Estimates, from a fitted model

# ML-estimated elastic constant C44 [GPa]; ML-estimated coefficient of linear thermal expansion [10⁻⁶/K]
Cl2Dy5NbO9 = 56 10.9
Ni3.04Al0.88Sc0.008Ta0.072 = 127 12.2
GeAu3 = 21.6 18.8
Mo4.85S0.15SiB2 = 170 7.5
CCu2Ti = 69 11.3
Bi2Br7Cs = 6.4 32.0
Au2CMnNi2 = 49.7 11.6
Rb2Mg2ZnF8 = 31.3 17.2
SrBeS2 = 35.4 13.1
Ba3Ga4N6 = 38.0 9.8
Er2Te7Ti2 = 17.8 15.3
O7Ru2Ti2 = 103 6.4
Ti0.07Co0.93 = 110 12.0
Ni0.6Co0.4 = 112 13.3
Yb0.9Sm0.1PO4 = 76 6.7
MoV (space group Im-3m) = 51 7.4
B2CFe2Sc = 83 9.7
Cl5Cs3Fe = 5.8 29.6
K2AgBiF6 = 11.1 20.6
LaLiS2 = 31.2 17.2
Y0.3Eu0.7Cu = 17.3 20.7
Nb0.73Cr2.27 = 88 7.0
RuSbTi = 57 9.2
PbMg0.29Nb0.71O3 = 65 7.7